Estimates, from a fitted model

# ML-estimated stiffness coefficient C11 [GPa]; ML-estimated thermal conductivity [W/m·K]; ML-estimated formation enthalpy per atom [eV per atom]; ML-estimated volume per atom [Å³/atom]
Er4MgGa: 90 2.41 -0.33 26
GeC: 400 536 0.12 11.9
AgTe2: 68 6.6 -0.05 27
RbAs4F13 (I4/m, tetragonal): 25 0.90 -2.32 16.3
Al0.8Fe6.004Co0.316W0.88: 240 10.7 -0.05 12.2
EuSi: 110 4.69 -0.72 25
LiCdF3: 130 2.58 -2.69 11.7
CaNiSi2.88Al0.12: 160 27.3 -0.48 16.5
NaRbSO4 (P63, hexagonal): 64 1.28 -2.09 15.1
Rb0.95Cs0.05Cl: 36 1.98 -2.24 36
MnGeCu2 (Fm-3m, cubic): 120 24.8 -0.07 13.0
AlMn6TmGe5: 230 3.77 -0.34 14.9
Ba0.2Sr0.8F2: 110 3.55 -4.22 16.9
Al4Dy2Ge2In: 130 18.7 -0.50 19.9
Ca0.03Mg0.97O: 300 21.8 -3.12 9.5
Na4Ge23: 100 10.7 -0.02 22
Rb3ScI6: 22 0.55 -1.60 45
Al0.8Rh6.32Pd0.8096Au0.0704: 350 55 -0.19 13.8
Ga2Mn2BaO8 (I41/acd, tetragonal): 180 2.32 -2.30 13.1
PbNdCeO5: 210 2.06 -2.95 15.2
LaB2Ir2C: 310 21.3 -0.60 13.1
P0.6Ru0.4: 340 17.5 -0.58 14.3
Al1.12Pt2.88: 340 21.6 -0.77 14.6
V0.5Al0.5: 190 43.7 -0.26 14.6